# Values estimated by a neural network for real and hypothetical materials

crystal & space group & system & theory & remark & result \\
\hline
tetragonal Sn & I4/mmm & Pt at infinite dilution & ML-r2SCAN & - & solution enthalpy referenced to the pure solute element -0.43 eV \\
monoclinic LiZn2Cu2WO8 & P2_1/c & - & ML-r²SCAN+U & - & bulk modulus B_0 132 GPa \\
CaTiO3(001) covered by Pd(111) & - & - & ML-r²SCAN+rVV10 & this method failed a lab check & W_sep 1.13 J m⁻² \\
tetragonal MgHgZn2Se4 & I-42m & Mg-site Al (AlMg) & ML-HSE06 & further charges may be stable & donor level (+1/0) above E_v 1.97 eV \\
trigonal Ba4Ta2O9(10-10) & P321 & from the bulk band edges & ML-r2SCAN & - & ionization potential (IP) 3.91 eV \\
triclinic NaMg4H18IrRh2 & P-1 & - & ML-r2SCAN & - & estimated VBM–CBM gap 2.99 eV \\
monoclinic Gd9Sc2AlO18 & Pc & - & ML-r2SCAN & - & electron band mass 3.3 mₑ \\
P63/mmc La(0001) on P63/mmc BN(0001) & - & - & ML-r²SCAN+rVV10 with HSE06 band edges & this method failed a lab check & barrier height Φ_Bn 1.27 eV \\
hexagonal TbPtB & P-6m2 & - & ML-r2SCAN & 4f levels left out & estimated VBM–CBM gap 0.00 eV \\
Nb0.53Pb0.47 glass & - & - & ML-r2SCAN & a learned potential made the glass & density (d) 9.66 g/cm3 \\
rhombohedral LiInO2(0001) & R-3m & - & ML-r2SCAN & - & ionization potential (IP) 4.86 eV \\
FeIn2Se3S & P1 & - & ML-r²SCAN+rVV10 & - & electron band mass 1.43 mₑ \\